{"compound": "SrBaB2O5", "space_group": "C2/c", "system": "(110) surface", "method": "ML-r²SCAN", "valence band maximum below the vacuum level [eV]": 4.90}
{"compound": "Sc5NbZn4", "space_group": "P4/mmm", "method": "ML-r²SCAN", "Drude plasma frequency [eV]": 3.49}